Estimated by a model fitted to DFT

{"formula": "CuAu (101)/FeSi-structured RhSi (110) interface", "xc": "ML-r2SCAN+rVV10", "remark": "this method has passed no lab check, and failed one on pairs that react", "interface separation energy [J m-2]": 2.61}
{"formula": "P2/c YTaO4(001) on Pnma NaMgF3(001)", "xc": "ML-r2SCAN+rVV10", "work of separation per unit area [J m-2]": 1.31}
{"formula": "P4/mmm FePt(001) on P21/m Ta2Se3(10-1)", "xc": "ML-r2SCAN+rVV10", "work of separation per unit area [J m-2]": 2.05}
{"formula": "cubic LaZn (100) on a hexagonal Hf (10-10) substrate", "xc": "ML-r2SCAN+rVV10", "work of separation per unit area [J m-2]": 2.9}
{"formula": "cubic Si (111) on a hexagonal InGaO3 (10-12) substrate", "xc": "ML-r2SCAN+rVV10", "work of separation per unit area [J m-2]": 2.42}
{"formula": "cubic AlP (100) on a cubic KMnF3 (100) substrate", "xc": "ML-r2SCAN+rVV10", "work of separation per unit area [J m-2]": 1.57}
{"formula": "P-3m1 SiTe2(01-11) on Cmcm TaB(111)", "xc": "ML-r2SCAN+rVV10", "work of separation per unit area [J m-2]": 2.33}
{"formula": "Pd (111)/Y-terminated aluminium diboride-structured YB2 (11−21) interface", "xc": "ML-r2SCAN+rVV10", "remark": "this method has passed no lab check, and failed one on pairs that react", "interface separation energy [J m-2]": 3.3}
{"formula": "rhombohedral Ni3Se2 (10-11) on a cubic ThRh3 (100) substrate", "xc": "ML-r2SCAN+rVV10", "work of separation per unit area [J m-2]": 3.02}
{"formula": "trigonal HfS2 (0001) on a cubic LiBr (110) substrate", "xc": "ML-r2SCAN+rVV10", "work of separation per unit area [J m-2]": 0.19}
{"formula": "Pnnm PtGe2(010) on P-3m1 MgBr2(0001)", "xc": "ML-r2SCAN+rVV10", "remark": "this method failed a lab check: work of separation", "work of separation per unit area [J m-2]": 0.22}
{"formula": "orthorhombic IrSi (101) on an orthorhombic YSi (001) substrate", "xc": "ML-r2SCAN+rVV10", "work of separation per unit area [J m-2]": 2.55}